Surrogate-model predictions for real and hypothetical materials:

ML-r2SCAN meta-GGA run on HgZn₄Te₅ [P2₁], neutral Zn monovacancy, under zinc-rich conditions finished: energy of formation = 2.23 eV